Surrogate-model predictions

compound  functional  remark  separation work [J m⁻²]
Cmcm Pd3Te2 (010)/Pmmn Ag3Sn (100) interface  estimated r²SCAN+rVV10  -  1.68
I4_1md NbP (001)/P4_2/mnm CoF2 (110) interface  estimated r²SCAN+rVV10  this method failed a lab check: work of separation  2.1
I4/mmm NbGa3 (112)/Imma Zn2SnO4 (100) [spinel (110)] interface  estimated r²SCAN+rVV10  this method failed a lab check: work of separation  1.61
I4/mmm MoSi2 (110)/I4/mmm La2BiO2 (103) interface  estimated r²SCAN+rVV10  -  1.55
F-43m AlAs(110) on I-4 ZnIn2Se4(100)  estimated r²SCAN+rVV10  -  0.62
P21/m V2O5(001) on P21/c SrBiO3(011)  estimated r²SCAN+rVV10  -  0.72
Pm-3m RuAl (110)/F-43m BeS (110) interface  estimated r²SCAN+rVV10  this method failed a lab check: work of separation  1.49
Pm-3m Ti3AlC (100)/Fm-3m GeTe (100) interface  estimated r²SCAN+rVV10  this method failed a lab check: work of separation  2.54